| Formula | Functional | Remark | Unrelaxed work of separation [J/m²] |
|---|---|---|---|
| film of Mn3W on SiO2 | ML-r2SCAN meta-GGA | a learned potential made the glass | 1.56 |
| film of AgTl3 on HfO2 | ML-r2SCAN meta-GGA | a learned potential made the glass | 0.32 |